Estimates, from a fitted model

For each compound: ML-estimated band gap [eV]; ML-estimated Debye temperature [kelvins]
Si₀.₅Ge₀.₅C: 2.71, 859
Ag8GeS5.52Se0.48: 1.17, 172
CuSiH2Se0.4O3.6: 3.20, 408
PI₀.₃₉Br₀.₆₁O: 3.01, 166
Cs6Li3YSb4: 1.07, 132
GeSb₂: 0.44, 214
BAg₃F₉: 1.64, 210
Gd₄C₂S₃O₇: 3.44, 333